Estimates for ideal, clean interfaces

[ML-predicted r2SCAN+rVV10] Im-3m Cr(100)/F-43m AlSb(110) interface (remark: this method failed a lab check: work of separation): work of separation = 1.9 J/m²
[ML-predicted r2SCAN+rVV10] Pm-3m CuAu3(100) on Fm-3m NdSb(100): work of separation = 1.8 J/m²
[ML-predicted r2SCAN+rVV10] Fm-3m Pd(100)/Pm-3m TlCl(100) interface (remark: this method failed a lab check: work of separation): work of separation = 0.9 J/m²
[ML-predicted r2SCAN+rVV10] Fm-3m Ac(111)/Fm-3m Mg2Ge(111) interface (remark: this method failed a lab check: work of separation): work of separation = 1.2 J/m²